Estimated by a model fitted to DFT

Pm-3m ScRh3(111) on R-3 CaSnO3(0001) was studied in ML-predicted r2SCAN+rVV10 (remark: this method failed a lab check: work of separation), where its interface separation energy equals 1.33 J m-2.

ScSi(010) with a TaRu(111) overlayer was studied in ML-predicted r2SCAN+rVV10, where its interface separation energy equals 3.72 J m-2.

Fm-3m Cu(110) on P-3m1 MgI2(0001) was studied in ML-predicted r2SCAN+rVV10 (remark: this method failed a lab check: work of separation), where its interface separation energy equals 0.41 J m-2.

Within ML-predicted r2SCAN+rVV10, PdGe(101) with a ScB2(11-20) overlayer is found to have an interface separation energy of 3.07 J m-2.

Ca4As2O(101) with a Ti(10-11) overlayer was studied in ML-predicted r2SCAN+rVV10 (remark: this method failed a lab check: work of separation), where its interface separation energy equals 1.76 J m-2.

V3Si(100) with a Pd7Se2(10-1) overlayer was studied in ML-predicted r2SCAN+rVV10, where its interface separation energy equals 4.24 J m-2.

P6/mmm YCo5(11-21) on R-3m KErTe2(10-14) was studied in ML-predicted r2SCAN+rVV10 (remark: this method failed a lab check: work of separation), where its interface separation energy equals 1.71 J m-2.

MgF2(100) with a ScPdSb(110) overlayer was studied in ML-predicted r2SCAN+rVV10, where its interface separation energy equals 0.57 J m-2.